{"compound": "orthorhombic PdSi(011)/rhombohedral CaPdF₆(011̄2) contact", "method": "ML-r2SCAN+rVV10 with HSE06 band edges", "remark": "this method failed a lab check", "E_c − E_F at the interface [eV]": 0.99}